However they are worded, all statements below give machine-learned estimates of the named method's results, not calculations or measurements. Some random noise has been added.

The entry for In substituting for Ca in the first coordination shell of one Ni atom in an interstitial position in fluorite CaF2 records the ML-HSE06 pair binding energy (energy of the isolated neutral defects minus that of the neutral pair) as 0.8 eV.
Method: ML-r2SCAN; property: work of separation (relaxed separated slabs minus the joined interface, per unit area, with the impurity on its preferred side); structure: PtCoO2(01-12) (delafossite structure) covered first with 9.3 atoms of N per square nanometre and then with Rh(001) (remark: not checked against measurements); value: 1.78 J/m².
Note on Mg substituting for Si at the interface between CuTe (relaxed from COD 1526237) and Si(110) (remark: an idealized interface): segregation energy (energy change on moving the dopant from inside the semiconductor to its most stable interface site) with ML-r2SCAN is -3.21 eV.
For the separation energy per unit area (after relaxation, impurity kept on the side that minimizes the energy) of Nb(110) on N-ended Ta2N(-12-11) (ε-Fe2N structure) with H at a coverage of 0.62 ML between them (remark: not checked against measurements), ML-r2SCAN yields about 3.1 J/m2.
Evaluating the separation energy per unit area (after relaxation, impurity kept on the side that minimizes the energy) for Ti(0001) on rock salt-type ScN(001) with H at 12.9 atoms per nm² trapped beneath the film (remark: not checked against measurements) with ML-r2SCAN gives about 2.22 J/m2.
ML-r2SCAN relaxed separation energy per unit area for paratellurite-type TeO2(101) covered first with B at 1/3 monolayer coverage and then with Cu(111) (remark: not checked against measurements): 0.1 J/m².
The trapping energy (energy released when the neutral cluster binds one more neutral interstitial) obtained with ML-HSE06 for the defect in silicon made by adding an interstitial Nb atom to the C4V complex is about 3.7 eV.
As for the Pt(111)/HfO2(101) (tetragonal zirconia structure) junction incorporating 13.4 atoms/nm² of Zr (remark: this method failed a lab check: a work of adhesion's change between two substrates), the work of separation (relaxed separated slabs minus the joined interface, per unit area, with the impurity on its preferred side) with ML-r2SCAN+rVV10 comes out at 0.91 J/m2.
The ML-HSE06 number for the defect-pair binding energy (all species neutral, positive for attraction) of an extra F atom between lattice sites as a nearest neighbour of an interstitial Nb atom in germanium is 1.0 eV.
Based on ML-r2SCAN+rVV10, the work of separation (relaxed, with the impurity staying on whichever surface gives the lower energy) for the Ti(0001)/Ga-ended 211 MAX-type Ti2GaC(0001) interface after the addition of 1.8 N atoms per square nanometre (remark: this method has passed no lab check, and failed one on pairs that react) is estimated at about 4.2 J/m².
Applied to a vacant Ga site and the Y-on-Ga substitution side by side in GaSb (F-43m), ML-HSE06 gives the binding energy (energy released when two neutral defects form a neutral pair) as 0.4 eV.
